Neural-network predictions for possibly hypothetical materials:

Cd0.125Mg0.875S/In0.8125Al0.1875As0.0625P0.9375 on GaAs(001) was studied in ML-HSE06 + SOC (remark: this method failed a lab check), where its electron barrier from the first layer into the second equals -0.3 eV.
Within ML-r²SCAN+rVV10, Pm-3m HoTl(110) on I41/amd TiO2(101) (remark: this method failed a lab check) is found to have a work of separation of 2.2 J/m².
Within ML-r²SCAN, tetragonal TaZrSb (P4/nmm) is found to have a formation energy of -0.5 eV per atom.
cubic SrO(100) deposited on orthorhombic Pb3O4(110) was studied in ML-r²SCAN+rVV10 with HSE06 band edges, where its valence offset (film less substrate) equals -0.1 eV.
La2S (P4/mmm) was studied in ML-r²SCAN, where its phonon-limited resistivity at 300 K equals 52 μΩ cm.
Within ML-r²SCAN, BaSb2Xe5F22 (Fmmm) is found to have a formation energy of -1.8 eV per atom.
Within ML-r²SCAN, La5Mn3N8 (Cmcm) is found to have a formation energy of -1.2 eV per atom.
a hexagonal Ca7Ni13(10-12) slab (P-6m2) was studied in ML-RPBE, where its adsorption energy of H by RPBE equals -0.6 eV.
Within ML-r²SCAN, amorphous Sc46Al44Si10 oxide (remark: a learned potential made the glass) is found to have a formation energy of -3.3 eV/atom.
Within ML-HSE, a monoclinic Rb3AlP2(001) slab (P2_1/c) (from the bulk band edges) is found to have an ionization energy of 2.3 eV.
HfZr2Sc6O15 (P2/m) was studied in ML-HSE, where its predicted band gap equals 4.8 eV.
Cm InGa3N4(010) [wurtzite (11-20)] on F-43m HoNiSb(110), fit 3 was studied in ML-r²SCAN+rVV10 with HSE06 band edges (remark: 4f levels left out), where its valence offset (film less substrate) equals -1.7 eV.
the Sn(100)–LiCl(001) interface was studied in ML-r²SCAN+rVV10 with HSE06 band edges, where its electron barrier equals 4.0 eV.
Within ML-r²SCAN with HSE06 band edges, the interface between Ti2Ga and Cd2SeTe(110) (remark: this method failed a lab check) is found to have an electron barrier of -0.4 eV.
crystalline NbTaN2/a-ZrO2 was studied in ML-r²SCAN (remark: a learned potential made the glass; this method failed a lab check), where its effective work function equals 3.9 eV.
the InAs/AlGaSb (93.75% Al) heterojunction on GaSb(001) was studied in ML-HSE06 + SOC (remark: this method failed a lab check), where its electron barrier from the first layer into the second equals 1.4 eV.
The Pt_Tm + Tm_Pt antisite pair in hexagonal Tm2Pt12As7 (P-6) (charge: 0) was studied in ML-r²SCAN, where its energy to exchange two nearby atoms equals 2.1 eV.
trigonal Au4Ge3 (P-3m1) was studied in ML-r²SCAN, where its predicted band gap equals 0.0 eV.
tetragonal BeCdZn2Te4 (I-42m) (at 300 K) was studied in ML-r²SCAN+rVV10, where its isotopically pure lattice thermal conductivity equals 8 W/(m K).
Ca vacancy hopping in monoclinic Ca2Sc2O5 (P2_1/m) (ion charge: 2, path: the easiest) was studied in ML-r²SCAN on a learned potential's paths, where its migration barrier equals 1.1 eV.
largely disordered Sc3Os/a-Al2O3, interfacial oxygen 7 nm⁻² was studied in ML-r²SCAN (remark: a learned potential made the glass; this method failed a lab check), where its effective work function equals 3.2 eV.
Within ML-HSE, tetragonal Pd4Te3Br4 (P4/m) is found to have an electronic permittivity of 9.
Within ML-r²SCAN, amorphous Al72Mo28 (remark: a learned potential made the glass) is found to have a density of 5.1 g/cm³.
Within ML-r²SCAN, the (0001) surface of Zn10Ni9Sb4Rh3 (R-3m) is found to have a surface energy of 0.7 J/m².